Estimated by a model fitted to DFT

formula, symmetry, system, functional, remark, result
ferroelectric orthorhombic HfO2, -, complex of Sn replacing Hf and Mg replacing Hf, estimated HSE06 hybrid DFT, shallow levels aren't counted, (-2/-4) charge transition level above the VBM 4.89 eV
rhombohedral perovskite AlLaO3, -, complex of Nb replacing La and Ca replacing La, surrogate HSE06 hybrid DFT, -, "pairing energy (Ca_La^{0} + Nb_La^{+2} -> (Ca_La–Nb_La)^{+2}, energy released on pairing) 0.24 eV"
cubic CaF2, -, complex of a F vacancy and Ti replacing Ca, estimated HSE06 hybrid DFT, shallow levels aren't counted, (+3/+2) charge transition level above the VBM 3.78 eV
zinc-blende InP, -, complex of Cl at an interstitial site and Se replacing P, surrogate HSE06 hybrid DFT, shallow levels aren't counted, (+2/0) charge transition level above the VBM 0.47 eV
hexagonal GaN, -, complex of Ni at an interstitial site and Be at an interstitial site, ML-HSE06 hybrid DFT, shallow levels aren't counted, (+3/+2) charge transition level above the VBM 0.7 eV
WC-type TaN, No. 187, vacancy-assisted diffusion of substitutional Ti on N sites, estimated r2SCAN meta-GGA, -, migration barrier 4.68 eV
4H-SiC, No. 186, complex of Zn replacing C and Ga replacing Si, ML-HSE06 hybrid DFT, -, "pairing energy (Ga_Si^{-1} + Zn_C^{-2} -> (Ga_Si–Zn_C)^{-3}, energy released on pairing) -1.46 eV"
wurtzite AlN, -, complex of S replacing N and P replacing N, ML-estimated HSE06 hybrid DFT, shallow levels aren't counted, (+2/+1) charge transition level above the VBM 0.63 eV
cubic GaAs, -, complex of C at an interstitial site and Nb replacing Ga, surrogate HSE06 hybrid DFT, -, "pairing energy (Nb_Ga^{0} + C_i^{-1} -> (Nb_Ga–C_i)^{-1}, energy released on pairing) 0.81 eV"
alpha-quartz SiO2, -, complex of P replacing O and Ga replacing Si, ML-predicted HSE06 hybrid DFT, -, "pairing energy (Ga_Si^{0} + P_O^{+1} -> (Ga_Si–P_O)^{+1}, energy released on pairing) 3.38 eV"
sapphire (Al2O3), -, complex of N replacing O and I replacing O, ML-HSE06 hybrid DFT, shallow levels aren't counted, (+4/+3) charge transition level above the VBM 0.66 eV
c-In2O3, -, complex of F at an interstitial site and Cl replacing O, estimated HSE06 hybrid DFT, shallow levels aren't counted, (+1/0) charge transition level above the VBM 0.5 eV
rock-salt MgO, -, complex of Zn replacing Mg and Cl replacing O, surrogate HSE06 hybrid DFT, shallow levels aren't counted, (+1/0) charge transition level below the CBM 0.84 eV
beta-Ga2O3, -, complex of K at an interstitial site and Ni replacing Ga, ML-predicted HSE06 hybrid DFT, shallow levels aren't counted, (+1/0) charge transition level above the VBM 1.08 eV
β-Si3N4, -, complex of Sc replacing Si and As replacing N, ML-predicted HSE06 hybrid DFT, -, "pairing energy (EF at midgap, energy released on pairing) -0.22 eV"
monoclinic ZrO2, -, complex of Ti replacing Zr and Re replacing Zr, ML-HSE06 hybrid DFT, -, "pairing energy (Re_Zr^{-2} + Ti_Zr^{-1} -> (Re_Zr–Ti_Zr)^{-3}, energy released on pairing) -0.17 eV"
diamond-cubic C, No. 227, "Pt interstitial migration, singly positive", surrogate r2SCAN meta-GGA, -, migration barrier 2.91 eV
2H-WSe2, -, complex of Li replacing W and Ba replacing W, ML-predicted HSE06 hybrid DFT, -, "pairing energy (Ba_W^{-1} + Li_W^{-2} -> (Ba_W–Li_W)^{-3}, energy released on pairing) 1.44 eV"
ZrHfO4, No. 7, "complex of W replacing Hf and Sb replacing Zr, alloy in an ordered configuration", surrogate HSE06 hybrid DFT, -, "pairing energy (Fermi level at the host's own trapped hole's level, energy released on pairing) 0.01 eV"